Estimated by a model fitted to DFT

4H-SiC, complex of a Te-on-Si substitution and a vacant C site (TeSi–VC) by ML-estimated HSE06 (remark: shallow levels aren't counted) → (2+/+) double donor level below the conduction band 1.9 eV
zinc-blende ZnSe, Bi interstitial migration, charge state -1 by ML-predicted r2SCAN → migration barrier 0.94 eV
baddeleyite (ZrO2), complex of a Ga-on-Zr substitution and a Mo-on-Zr substitution (GaZr–MoZr) by ML-predicted HSE06 → binding energy E_b (Ga_Zr⁰ + Mo_Zr²⁺ ⇌ (Ga_Zr-Mo_Zr)²⁺, positive = bound) 0.33 eV
baddeleyite-type HfO2, complex of a Be-on-Hf substitution and a N-on-O substitution (BeHf–NO) by estimated HSE06 (remark: shallow levels aren't counted) → (0/3-) transition level above the valence band 2.75 eV
low quartz (SiO2), complex of a Ga-on-O substitution and a Mg-on-Si substitution (GaO–MgSi) by ML-predicted HSE06 → binding energy E_b (Ga_O⁻ + Mg_Si²⁻ ⇌ (Ga_O-Mg_Si)³⁻, positive = bound) -1.68 eV
wurtzite GaN (P63mc), As on N's site next to La on Ga's site by ML-estimated HSE06 → binding energy E_b (n-type limit, E_F = E_c, positive = bound) -0.29 eV
zinc-blende Si0.5Ge0.5, complex of an In-on-Si substitution and a P-on-Ge substitution (InSi–PGe), ordered alloy by surrogate HSE06 → binding energy E_b (neutral defects, positive = bound) 1.88 eV
rutile SnO2, complex of an Ag-on-Sn substitution and a Cu-on-Sn substitution (AgSn–CuSn) by ML-predicted HSE06 → binding energy E_b (Ag_Sn⁰ + Cu_Sn⁰ ⇌ (Ag_Sn-Cu_Sn)⁰, positive = bound) 1.27 eV
HfSiO4 (I41/amd), complex of a K-on-Si substitution and a Ti-on-Hf substitution (KSi–TiHf) by ML-estimated HSE06 → binding energy E_b (K_Si⁺ + Ti_Hf⁰ ⇌ (K_Si-Ti_Hf)⁺, positive = bound) 1.31 eV
β-Ga2O3 (C2/m), F on O's site next to Lu on Ga's site by ML-estimated HSE06 → binding energy E_b (F_O⁺ + Lu_Ga⁰ ⇌ (F_O-Lu_Ga)⁺, positive = bound) 0.11 eV
alpha-Al2O3, complex of a Hf-on-Al substitution and an interstitial Cl atom (Hf_Al–Cl_i) by surrogate HSE06 → binding energy E_b (Hf_Al⁺ + Cl_i⁺ ⇌ (Hf_Al-Cl_i)²⁺, positive = bound) 0.04 eV
MgO (Fm-3m), complex of an Al-on-Mg substitution and a Cd-on-Mg substitution (AlMg–CdMg) by estimated HSE06 → binding energy E_b (neutral defects, positive = bound) 0.65 eV
diamond (C), complex of a substitutional Ge impurity and an interstitial Co atom (Ge_C–Co_i) by ML-HSE06 (remark: shallow levels aren't counted) → (+/0) donor level above the valence band 3.74 eV
rutile TiO2, Fe interstitial migration, charge state +2 by ML-estimated r2SCAN → migration barrier 1.62 eV
ZB InP, complex of a Si-on-In substitution and a W-on-In substitution (SiIn–WIn) by ML-estimated HSE06 → binding energy E_b (Si_In⁺ + W_In⁰ ⇌ (Si_In-W_In)⁺, positive = bound) 0.06 eV
Si-I, complex of a substitutional Pd impurity and a substitutional Zn impurity (PdSi–ZnSi) by surrogate HSE06 (remark: shallow levels aren't counted) → (0/-) acceptor level above the valence band 0.93 eV
h-BN (P63/mmc), complex of a Mn-on-B substitution and a Ta-on-B substitution (MnB–TaB) by ML-estimated HSE06 → binding energy E_b (Mn_B⁰ + Ta_B⁺ ⇌ (Mn_B-Ta_B)⁺, positive = bound) 1.96 eV
sinoite (Si2N2O), complex of a B-on-Si substitution and a Zn-on-Si substitution (BSi–ZnSi) by ML-HSE06 (remark: shallow levels aren't counted) → (2-/3-) triple acceptor level above the valence band 3.26 eV
zinc-blende GaSb, complex of an Al-on-Ga substitution and Ga on the Sb site (AlGa–GaSb) by estimated HSE06 (remark: shallow levels aren't counted) → (0/-) acceptor level below the conduction band 0.58 eV
wurtzite AlN (P63mc), Mn on Al's site next to a vacancy of N by ML-predicted HSE06 (remark: shallow levels aren't counted) → (0/-) acceptor level above the valence band 4.34 eV
zinc-blende GaP, complex of a Be-on-Ga substitution and a Ca-on-Ga substitution (BeGa–CaGa) by ML-predicted HSE06 → binding energy E_b (neutral defects, positive = bound) 0.28 eV
molybdenite (MoS2) (P63/mmc), complex of a Ba-on-Mo substitution and a Fe-on-Mo substitution (BaMo–FeMo) by surrogate HSE06 → binding energy E_b (Ba_Mo²⁻ + Fe_Mo⁰ ⇌ (Ba_Mo-Fe_Mo)²⁻, positive = bound) 0.04 eV
β-Si3N4 (P63/m), Hf on Si's site next to Sr on Si's site by ML-HSE06 (remark: shallow levels aren't counted) → (+/0) donor level above the valence band 0.49 eV
cubic GaAs, complex of a C-on-As substitution and a F-on-As substitution (CAs–FAs) by ML-predicted HSE06 → binding energy E_b (n-type limit, E_F = E_c, positive = bound) 0.11 eV